ML estimates for real and hypothetical materials (not calculations):

Q: What does ML-r2SCAN give for NaYB8 (Cmmm)?
A: The bulk resistivity at room temperature is 17.0 μΩ-cm.

Q: What does ML-r2SCAN give for Hf4Zn7Si2Ag2 (P-62m)?
A: The bulk resistivity at room temperature is 57 μΩ-cm.

Task: estimate the ML-PBEsol result for Fe3SnN14 (C2/m).
Answer: bulk resistivity at room temperature 82 μΩ-cm

Task: estimate the ML-r2SCAN result for Fe2AuO (Ima2).
Answer: bulk resistivity at room temperature 42.2 μΩ-cm

Q: What does ML-r2SCAN give for La8Co2Ru (C2/m)?
A: The bulk resistivity at room temperature is 158 μΩ-cm.

Task: estimate the ML-r2SCAN result for Y3Mo3In8 (Immm).
Answer: bulk resistivity at room temperature 84 μΩ-cm

Q: What does ML-PBEsol give for LaTh3 (Pm-3m)?
A: The bulk resistivity at room temperature is 31.3 μΩ-cm.

Q: What does ML-PBEsol+SOC give for LuAl3 (R-3c)?
A: The bulk resistivity at room temperature is 14.3 μΩ-cm.

Q: What does ML-r2SCAN give for OsZnLi2 (I4/mmm)?
A: The bulk resistivity at room temperature is 17.2 μΩ-cm.

Q: What does ML-PBEsol+SOC give for ThRhGe3 (I4mm)?
A: The bulk resistivity at room temperature is 35.1 μΩ-cm.

Task: estimate the ML-r2SCAN result for CoPt3Bi8 (P2/m).
Answer: bulk resistivity at room temperature 20.1 μΩ-cm

Task: estimate the ML-PBEsol result for Cu2Ni4C3 (C2/m).
Answer: bulk resistivity at room temperature 23.0 μΩ-cm

Task: estimate the ML-PBEsol+SOC result for Mg6ZnGa (Amm2).
Answer: bulk resistivity at room temperature 10.2 μΩ-cm

Q: What does ML-PBEsol+SOC give for Ti2C (Fd-3m)?
A: The bulk resistivity at room temperature is 27.2 μΩ-cm.

Task: estimate the ML-r2SCAN result for GeIr2O6 (C2/m).
Answer: bulk resistivity at room temperature 41.4 μΩ-cm

Q: What does ML-r2SCAN give for Gd4RhCd (F-43m)?
A: The bulk resistivity at room temperature is 154 μΩ-cm.

Q: What does ML-r2SCAN give for Te3Pd4SI4 (P4/nmm)?
A: The bulk resistivity at room temperature is 81 μΩ-cm.

Q: What does ML-r2SCAN give for ScPdAl (Pnma)?
A: The bulk resistivity at room temperature is 32.1 μΩ-cm.

Task: estimate the ML-r2SCAN result for CeY2Hf2H12 (P-1).
Answer: bulk resistivity at room temperature 56 μΩ-cm

Q: What does ML-r2SCAN give for Ti3MgO (Cmcm)?
A: The bulk resistivity at room temperature is 52 μΩ-cm.

Task: estimate the ML-PBEsol result for K3Na3AuI4 (R3m).
Answer: bulk resistivity at room temperature 55 μΩ-cm

Task: estimate the ML-r2SCAN result for Hf3YN2 (C2/m).
Answer: bulk resistivity at room temperature 79 μΩ-cm

Task: estimate the ML-PBEsol result for NdZr2ScAs4 (P-3m1).
Answer: bulk resistivity at room temperature 25.4 μΩ-cm

Task: estimate the ML-PBEsol+SOC result for ZrHg3 (Pm-3m).
Answer: bulk resistivity at room temperature 43.4 μΩ-cm